Estimates, from a fitted model

For each compound: ML-estimated stiffness coefficient C12 [GPa]; ML-estimated formation enthalpy [eV/atom]; ML-estimated volume per atom V₀ [Å³/atom]; ML-estimated bulk modulus [GPa]
YTi 44, -0.04, 24.5, 60
TeAs$_{2}$ 27, -0.06, 25.0, 45.8
Mo$_{5}$SiC$_{2}$ 200, -0.23, 12.48, 285
Be$_{2}$Si$_{0.9}$Ge$_{0.1}$O$_{4}$ 140, -3.1, 8.88, 198
CsHoO$_{2}$ 59, -3.0, 18.36, 86
Ta2CoAl 140, -0.33, 15.38, 205
Eu$_{3}$Ge$_{2}$S$_{5}$ 21, -1.6, 24.7, 45.1
NaCdF$_{3}$ 39, -2.6, 13.73, 57
InAsSe$_{4}$ 5.8, -0.28, 27.6, 21.1
YIrPb3 56, -0.40, 24.8, 78